Estimates, from a fitted model

# ML-estimated thermal conductivity [W/mK]; ML-estimated average atomic volume [Å³]; ML-estimated Young's modulus [GPa]
Ca<sub>2</sub>SiTe<sub>4</sub>: 1.03 32.3 35.3
Be<sub>0.27</sub>Zn<sub>0.73</sub>O: 14.1 10.46 162
Pb<sub>0.59</sub>Sn<sub>0.41</sub>S (space group Pnma, orthorhombic): 0.52 25.4 52
Ca<sub>5</sub>Ge<sub>2</sub>CO<sub>10.6</sub>S<sub>0.4</sub> (space group P2<sub>1</sub>/c, monoclinic): 1.80 13.92 82
CdTe3O10: 4.19 12.36 142
Cd<sub>3</sub>Ni<sub>2</sub>Bi<sub>2</sub>Se<sub>8</sub>: 0.80 23.7 54
Ta<sub>2</sub>PdO<sub>6</sub>: 7.0 11.83 212
GdCo<sub>0.9</sub>Ni<sub>0.1</sub>O<sub>2.968</sub>: 4.57 10.70 216
Cu<sub>3</sub>CrTe<sub>3.94</sub>Se<sub>0.06</sub>: 3.19 24.9 43.4
K<sub>3</sub>TaSe<sub>4</sub>: 0.90 32.7 17.5
Ga<sub>2</sub>Ni: 73 14.82 116
NaGa<sub>2</sub>SbTe<sub>2</sub>: 1.25 29.5 32.5
KCd2Br5: 0.61 31.1 19.4
Na3Gd2V3O12: 3.11 13.91 84
Sr<sub>3</sub>Ga<sub>10</sub>Ge<sub>3</sub>Te<sub>18</sub>S<sub>6</sub>: 0.67 29.4 43.2
Hf<sub>3</sub>Sb<sub>4</sub>Pt<sub>3</sub>: 2.43 20.3 154
BeSnP<sub>2</sub>: 19.3 19.68 125
La<sub>0.001</sub>Zn<sub>1.2</sub>Mo<sub>0.799</sub>O<sub>4</sub>: 2.68 14.83 64
Yb<sub>2</sub>Se<sub>2</sub>O<sub>7</sub>: 3.06 13.60 109
Nb<sub>0.3819</sub>Rh<sub>0.2881</sub>Se<sub>2</sub>: 1.95 22.3 58
Rb<sub>3</sub>La<sub>2</sub>Br<sub>9</sub>: 0.59 35.9 20.2
Tl<sub>2</sub>GeSe<sub>3</sub>: 0.407 29.0 22.5
K5GeBi3: 0.66 38.3 20.6
ZrPt<sub>5</sub>: 16.2 15.89 251